Estimates, from a fitted model

# ML-estimated thermal conductivity k [W/(m K)]; ML-estimated θ_D [K]; ML-estimated highest Γ-point phonon frequency [cm-1]; ML-estimated compression modulus [gigapascals]; ML-estimated formation enthalpy per atom [eV per atom]
Gd2.97Fe5Pb0.03O12 | 4.43 490 729 157 -2.54
Ba5In4Te4Se7 | 0.56 170 233 33.4 -1.44
RbHg9Se5 | 0.321 110 190 32.6 -0.24
BaCa5O6 | 5.1 530 438 104 -3.21
Mn2Si | 9.2 550 417 153 -0.33
KTmTe2 | 2.00 190 153 30.8 -1.55
Zr1.76Ir0.1CuS4 | 1.74 300 387 90 -1.47
KNbSe3 | 0.77 170 284 29.8 -1.05
Sr0.57Ba0.43Sn5 | 9.5 180 144 40.5 -0.35
SnTe5 | 4.67 140 166 29.7 -0.12
Zn0.97Co0.03Se (F-43m, no. 216) | 8.5 270 226 64 -0.83
Ta3Bi | 5.5 230 215 164 -0.01
TaAgSe3 | 0.86 220 235 80 -0.63
RbLu(WO4)2 | 2.71 290 928 108 -2.68
LiY0.57Lu0.43F4 | 4.22 390 487 85 -4.05
In0.25Fe2.75Se4 (C2/m, no. 12) | 1.67 210 289 36.9 -0.38
ScAgS2 | 1.37 260 342 69 -1.43
Mn0.06Fe0.94O2 | 9.5 520 722 139 -1.38
K2BaW2O8 (R-3m, no. 166) | 1.51 250 945 38.8 -2.55
Sb3S4Cl (P-1, no. 2) | 1.04 200 336 25.3 -0.40
Al2Co3S2 | 4.60 480 462 120 -0.64
Li0.7Ag0.3InSe2 | 1.59 200 339 37.9 -0.81
Cu3TaS3.56Se0.44 | 2.72 260 420 46.1 -0.70
SrAg2SnSe4 (I222, no. 23) | 0.51 160 236 35.9 -0.77
Sn9S2I16 | 0.476 120 195 17.6 -0.48
In2MgTe3 | 0.83 180 226 29.4 -0.57
RbI0.03Br0.97 | 2.23 130 93.6 13.9 -2.02
K0.91Cl0.09I | 1.41 130 128 12.6 -1.71
ErCu3Ge3 | 22.3 330 277 105 -0.38
Ba2Sr2Sb2O | 0.88 210 258 40.4 -1.74
La3TaO7 | 1.32 400 810 124 -3.68
Cs4GeO4 | 0.66 160 690 29.7 -1.87